Task: estimate the ML-r2SCAN+rVV10 with HSE06 band edges result for HfSi2(010) [Cmcm] on top of Ta2O5(100) [C2/c] (remark: this method failed a lab check).
Answer: barrier height ΦBn 0.52 eV

Task: estimate the ML-r2SCAN+rVV10 with HSE06 band edges result for Cu(111) [Fm-3m] on top of SnSe(100) [Pnma] (remark: this method failed a lab check).
Answer: barrier height ΦBn 0.24 eV

Task: estimate the ML-r2SCAN+rVV10 with HSE06 band edges result for Cr2AlC(0001) [P63/mmc] on top of RbAu(110) [Pm-3m] (remark: this method failed a lab check).
Answer: barrier height ΦBn -0.19 eV

Task: estimate the ML-r2SCAN+rVV10 with HSE06 band edges result for Ni3P(110) [I-4] on top of HfO2(100) [Pca21] (remark: this method failed a lab check).
Answer: barrier height ΦBn 1.99 eV

Q: What does ML-r2SCAN+rVV10 with HSE06 band edges give for Co(0001) [P63/mmc] on top of Ca4Al6O13(100) [I-43m] (remark: this method failed a lab check)?
A: The barrier height ΦBn is 2.07 eV.

Task: estimate the ML-r2SCAN+rVV10 with HSE06 band edges result for Cu3Au(111) [Pm-3m] on top of In2Si2O7(110) [C2/m] (remark: this method failed a lab check).
Answer: barrier height ΦBn 1.13 eV

Task: estimate the ML-r2SCAN+rVV10 with HSE06 band edges result for Pd5B2(100) [C2/c] on top of Cs2SnCl6(100) [Fm-3m], lattice match 4 (remark: this method failed a lab check).
Answer: barrier height ΦBn 0.74 eV

Q: What does ML-r2SCAN+rVV10 with HSE06 band edges give for TiSi2(001) [Cmcm] on top of SiO2(10-10) [P3221] (remark: this method failed a lab check)?
A: The barrier height ΦBn is 3.23 eV.

Task: estimate the ML-r2SCAN+rVV10 with HSE06 band edges result for ScRh3(110) [Pm-3m] on top of Sc2Se3(001) [Fddd] (remark: this method failed a lab check).
Answer: barrier height ΦBn 0.31 eV

Q: What does ML-r2SCAN+rVV10 with HSE06 band edges give for Pm-3m ScPt3(110) on Fm-3m AgCl(110) (remark: this method failed a lab check)?
A: The barrier height ΦBn is 0.78 eV.

Q: What does ML-r2SCAN+rVV10 with HSE06 band edges give for Fm-3m Co2MnSi(110) on Pa-3 PtAs2(110) (remark: this method failed a lab check)?
A: The barrier height ΦBn is 0.15 eV.

Q: What does ML-r2SCAN+rVV10 with HSE06 band edges give for ZrSiS(001) [P4/nmm] on top of BeSiN2(010) [Pna21] (remark: this method failed a lab check)?
A: The barrier height ΦBn is 3.79 eV.

Task: estimate the ML-r2SCAN+rVV10 with HSE06 band edges result for Pm-3m HoHg(111) on P3121 GaAsO4(0001), fit 3 (remark: this method failed a lab check; 4f levels left out).
Answer: barrier height ΦBn 0.34 eV

Task: estimate the ML-r2SCAN+rVV10 with HSE06 band edges result for TiAlN2(001) [P4/mmm] [rock salt (100)] on top of AlSb(111)B [F-43m], lattice match 3 (remark: this method failed a lab check).
Answer: barrier height ΦBn 0.87 eV

Q: What does ML-r2SCAN+rVV10 with HSE06 band edges give for Zr(10-11) [P63/mmc] on top of CdCl2(0001) [R-3m] (remark: this method failed a lab check)?
A: The barrier height ΦBn is 0.59 eV.

Task: estimate the ML-r2SCAN+rVV10 with HSE06 band edges result for Pa-3 CoS2(100) on P-4m2 InGaAs2(100) [zincblende (110)] (remark: this method failed a lab check).
Answer: barrier height ΦBn 0.20 eV